Estimates, from a fitted model

# ML-estimated dielectric constant ε_∞
RbTbZrS4 is 5.3
Se0.01Te0.99 is 25.4
CsI0.99Cl0.01 is 3.02
NaCaCl3 is 2.57
ZnSO3 is 3.08
ScAlCl6 is 3.14
BrPt is 8.0
Ta2ZnPb3O9 is 5.6